Rough figures, taken from calculations and perturbed at random

| Formula | Space group | System | Method | Remark | Result |
|---|---|---|---|---|---|
| m-ZrO2 | - | F on O's site next to Ga on Zr's site | approximate HSE06 | the host may rearrange around F_O–Ga_Zr(+2) | +2/+1 ionization level above the VBM 0.59 eV |
| ZrSiO4 | I41/amd | nearest-neighbour configuration of one La atom in place of a host Zr atom and Al substituting for Si | approximate HSE06 | - | thermodynamic charge transition level (-1/-2) from the valence band 0.91 eV |
| monoclinic HfO2 | - | In on Hf's site next to N on O's site | approximate HSE06 | - | transition level above valence band (+3/+1) 1.19 eV |
| 4H-SiC | - | nearest-neighbour pair of the C monovacancy and the C monovacancy | approximate HSE06 | - | 0/-1 charge-state transition energy above the VBM 1.86 eV |
| zinc-blende InP | - | Ca_In–V_In complex carrying total charge -4 | approximate HSE06 | The guest and the vacancy have formal charges of one sign, so they may repel, and be kept together only by the definition | migration barrier (in all three dimensions) 2.27 eV |
| w-AlN | - | Mg_Al-Si_Al complex | approximate HSE06 | - | pair binding energy for a Fermi level at the conduction band's bottom 0.53 eV |
| HfSiO4 | I41/amd | complex of Ti occupying one Hf site and an extra H atom between lattice sites at nearest-neighbour separation | approximate HSE06 | - | binding energy of the pair in charge state 0 0.54 eV |
| HfZrO4 | Pc | La-on-Hf substitution directly beside a single O vacancy, an ordered alloy | approximate HSE06 | - | E(-2/-3) − E_VBM 5.03 eV |
| β-Ga2O3 | - | Zn-on-Ga substitution in the first coordination shell of Si at a site normally held by Ga | approximate HSE06 | - | binding energy with the Fermi level at mid-gap 0.14 eV |
| bulk 2H-WS2 | - | Au(i)^+1 | approximate r2SCAN | r2SCAN's barrier changed by -0.10 eV from the smaller supercell to the larger, so it may not be converged in the cell's size | migration energy (within the (0 0 1) plane) 0.44 eV |
| rock-salt MgO | - | interstitial Na in charge state +1 | approximate r2SCAN | - | long-range migration barrier (in all three dimensions) 0.28 eV |
| diamond | - | single S atom replacing C immediately neighbouring the As-on-C substitution | approximate HSE06 | As_C–S_C(0) has rearranged away from the named sites; the host may rearrange around As_C–S_C(0) | binding energy of the 0 complex 2.85 eV |